| Crystal | Functional | Remark | Predicted Tauc optical gap [eV] |
|---|---|---|---|
| a-(SiO$_2$)$_{0.365}$(B$_2$O$_3$)$_{0.176}$(ZnO)$_{0.341}$(CaO)$_{0.118}$ | ML-r2SCAN with HSE06's shift | a learned potential made the glass; this method failed a lab check | 4.96 |
| a-(TeO$_2$)$_{0.622}$(SiO$_2$)$_{0.245}$(GeO$_2$)$_{0.112}$(Bi$_2$O$_3$)$_{0.02}$ | ML-r2SCAN with HSE06's shift | a learned potential made the glass; this method failed a lab check | 3.77 |
| a-Si$_{64}$Te$_{26}$S$_{10}$ (at.%) | ML-r2SCAN with HSE06's shift | a learned potential made the glass; this method failed a lab check | 1.18 |
| a-Al$_{35}$Te$_{49}$Se$_{16}$ (at.%) | ML-r2SCAN with HSE06's shift | a learned potential made the glass; this method failed a lab check | 1.52 |
| amorphous Si61Fe21Al18 oxynitride with 48% N | ML-r2SCAN with HSE06's shift | a learned potential made the glass; this method failed a lab check | 3.97 |
| a-As$_{16}$Te$_{35}$Se$_{32}$S$_{17}$ (at.%) | ML-r2SCAN with HSE06's shift | a learned potential made the glass; this method failed a lab check | 0.92 |
| a-Ge$_{41}$Si$_{26}$Te$_{33}$ (at.%) | ML-r2SCAN with HSE06's shift | a learned potential made the glass; this method failed a lab check | 0.58 |
| a-(SiO$_2$)$_{0.528}$(Na$_2$O)$_{0.202}$(ZrO$_2$)$_{0.245}$(Al$_2$O$_3$)$_{0.025}$ | ML-r2SCAN with HSE06's shift | a learned potential made the glass; this method failed a lab check | 5.79 |
| a-SiO$_2$–GeO$_2$ (74 mol% SiO$_2$, 26 mol% GeO$_2$) | ML-r2SCAN with HSE06's shift | a learned potential made the glass; this method failed a lab check | 6.03 |
| a-Sn$_{18}$Te$_{50}$Se$_{32}$ (at.%) | ML-r2SCAN with HSE06's shift | a learned potential made the glass; this method failed a lab check | 0.54 |
| a-Se$_{75}$Sn$_{25}$ | ML-r2SCAN with HSE06's shift | a learned potential made the glass; this method failed a lab check | 1.20 |
| a-(Ta$_2$O$_5$)$_{0.392}$(Ga$_2$O$_3$)$_{0.275}$(ZnO)$_{0.333}$ | ML-r2SCAN with HSE06's shift | a learned potential made the glass; this method failed a lab check | 4.75 |
| a-Ta$_2$O$_5$–SnO$_2$–HfO$_2$ (66.7 mol% Ta$_2$O$_5$, 16.7 mol% SnO$_2$, 16.7 mol% HfO$_2$) | ML-r2SCAN with HSE06's shift | a learned potential made the glass; this method failed a lab check | 4.61 |
| a-(SiO$_2$)$_{0.738}$(La$_2$O$_3$)$_{0.19}$(TiO$_2$)$_{0.071}$ | ML-r2SCAN with HSE06's shift | a learned potential made the glass; this method failed a lab check | 5.04 |
| a-Al$_2$O$_3$–Y$_2$O$_3$–B$_2$O$_3$ (70 mol% Al$_2$O$_3$, 21 mol% Y$_2$O$_3$, 9 mol% B$_2$O$_3$) | ML-r2SCAN with HSE06's shift | a learned potential made the glass; this method failed a lab check | 5.94 |
| amorphous Si57La23Ni20 oxynitride with 30% N | ML-r2SCAN with HSE06's shift | a learned potential made the glass; this method failed a lab check | 4.24 |